- rhombohedral ZnCr₂TiO₆ (R3), 300 K: ML-r²SCAN+U median heat-carrier speed 4.10 km/s
- rhombohedral PbTi₃O₇ (R3̄), 300 K: ML-r²SCAN median heat-carrier speed 2.67 km/s
- monoclinic C₈H₇NO₄ (P2₁), 300 K: ML-r²SCAN median heat-carrier speed 2.26 km/s
- CsCdCl3 (Pnma), at 300 K: ML-r²SCAN+rVV10 median heat-carrier speed 1.53 km/s
- PbCoSiO4 (P63/mmc), at 300 K: ML-r²SCAN+U median heat-carrier speed 2.22 km/s
- Mg2Al3InTe4S4 (Cc), at 300 K: ML-r²SCAN+rVV10 median heat-carrier speed 1.98 km/s
- trigonal HoAlTeO₆ (P3̄1c), 300 K: ML-r²SCAN median heat-carrier speed 3.18 km/s
- triclinic BaGd₂MgO₅ (P1̄), 300 K: ML-r²SCAN median heat-carrier speed 2.59 km/s
- monoclinic SrMn₄O₈ (C2/m), 300 K: ML-r²SCAN+U median heat-carrier speed 3.78 km/s
- LaF3 (Pnma), at 300 K: ML-r²SCAN median heat-carrier speed 2.48 km/s
- monoclinic SrLaAgSe₃ (P2₁/m), 300 K: ML-r²SCAN+rVV10 median heat-carrier speed 1.80 km/s
- Ba2YTaO6 (P21/c), at 300 K: ML-r²SCAN median heat-carrier speed 2.36 km/s
- Ag2GeS3 (Cc), at 300 K: ML-r²SCAN median heat-carrier speed 1.35 km/s
- Mn4Ta2O9 (P-3c1), at 300 K: ML-r²SCAN+U median heat-carrier speed 2.77 km/s
- rhombohedral Sr₄Se₃S (R3̄m), 300 K: ML-r²SCAN median heat-carrier speed 2.09 km/s
- tetragonal Ca₂HIF₂ (P4mm), 300 K: ML-r²SCAN+rVV10 median heat-carrier speed 2.33 km/s
- monoclinic KAgZrSeS₂ (P2₁/m), 300 K: ML-r²SCAN median heat-carrier speed 2.00 km/s
- tetragonal P₂MnZrS₄ (I4̄2m), 300 K: ML-r²SCAN median heat-carrier speed 2.59 km/s
- hexagonal Rb₃Mg₂Br₉ (P6₃/mmc), 300 K: ML-r²SCAN+U+rVV10 median heat-carrier speed 1.27 km/s
- tetragonal MgAlVO₄ (P4₁22), 300 K: ML-r²SCAN+U median heat-carrier speed 5.03 km/s
- CaTiF6 (R-3m), at 300 K: ML-r²SCAN median heat-carrier speed 2.72 km/s
- tetragonal Cd₄TeSe₂O (P4₂/m), 300 K: ML-r²SCAN+rVV10 median heat-carrier speed 1.44 km/s
- orthorhombic Rb₃AgSi₄ (Pmmn), 300 K: ML-r²SCAN median heat-carrier speed 1.65 km/s
- monoclinic SrBiMgTaO₆ (Pc), 300 K: ML-r²SCAN median heat-carrier speed 2.44 km/s